Surrogate-model predictions

With estimated r2SCAN, we obtain for migration of the Te_Co–V_Co pair in hcp Co a migration barrier of 0.99 eV.

Calculations on W hopping between interstitial positions in CdTe (1+ charge state) with surrogate r2SCAN yield a migration barrier of 0.79 eV.

Calculations on As hopping between interstitial positions in tetragonal ZrO2 (5+ charge state) with ML-predicted r2SCAN yield a migration barrier of 2.7 eV.

Calculations on In migration by the interstitial mechanism in GeO2 [P42/mnm] (rutile, charge +3) with estimated r2SCAN yield a migration barrier of 0.57 eV.

Calculations on Co hopping between interstitial positions in polar orthorhombic HfO2 (1+ charge state) with ML-r2SCAN yield a migration barrier of 2.07 eV.

Calculations on Pt migration by the vacancy mechanism in Si [Fd-3m] (diamond-cubic, on Si's site, paired with a vacancy of Si, charge 0) with surrogate r2SCAN yield a migration barrier of 1.39 eV.

With ML-predicted r2SCAN, we obtain for migration of the As_O–V_O pair in zircon-type ZrSiO4 (1- charge state) a migration barrier of 3.97 eV.

With estimated r2SCAN, we obtain for migration of the Cr_Si–V_Si pair in 4H-SiC (1+ charge state) a migration barrier of 4.95 eV.

With ML-estimated HSE06, we obtain for O migration by the interstitial mechanism in MoS2 [P63/mmc] (bulk 2H, charge -2) a migration barrier of 1.53 eV.

Calculations on Nb hopping between interstitial positions in GaAs (1+ charge state) with ML-r2SCAN yield a migration barrier of 1.51 eV.

With ML-estimated r2SCAN, we obtain for W hopping between interstitial positions in rutile TiO2 (4+ charge state) a migration barrier of 1.7 eV.

With ML-r2SCAN, we obtain for diffusion of Ir-site Bi via Ir vacancies in fcc Ir a migration barrier of 2.65 eV.

Calculations on migration of the P_O–V_O pair in β-Ga2O3 (1+ charge state) with estimated r2SCAN yield a migration barrier of 2.49 eV.

With ML-r2SCAN, we obtain for Cr hopping between interstitial positions in garnet Al5Y3O12 (3+ charge state) a migration barrier of 1.24 eV.

With surrogate HSE06, we obtain for migration of the Ti_Y–V_Y pair in bixbyite Y2O3 (3- charge state) a migration barrier of 2.64 eV.

Calculations on Mn hopping between interstitial positions in ordered ferroelectric Hf0.5Zr0.5O2 (3+ charge state) with ML-predicted HSE06 yield a migration barrier of 2.17 eV.

Calculations on Ag hopping between interstitial positions in corundum Al2O3 (neutral charge state) with ML-estimated HSE06 yield a migration barrier of 1.33 eV.

With ML-predicted r2SCAN, we obtain for Cr hopping between interstitial positions in Ge (2+ charge state) a migration barrier of 0.58 eV.

Calculations on Hf hopping between interstitial positions in ordered zinc-blende In0.5Ga0.5As (neutral charge state) with ML-estimated HSE06 yield a migration barrier of 1.16 eV.

Calculations on Pt hopping between interstitial positions in fluorite-type CaF2 (neutral charge state) with surrogate r2SCAN yield a migration barrier of 1 eV.

Calculations on S migration by the vacancy mechanism in HfSiO4 [I41/amd] (zircon-type, on O's site, paired with a vacancy of O, charge -2) with estimated r2SCAN yield a migration barrier of 4.48 eV.

With ML-predicted r2SCAN, we obtain for Co hopping between interstitial positions in orthorhombic YF3 (3+ charge state) a migration barrier of 1.91 eV.

Calculations on Mn hopping between interstitial positions in GaN (1+ charge state) with ML-estimated HSE06 yield a migration barrier of 1.07 eV.

Calculations on Sb migration by the interstitial mechanism in LaAlO3 [R-3c] (rhombohedral, charge +3) with ML-r2SCAN yield a migration barrier of 1.84 eV.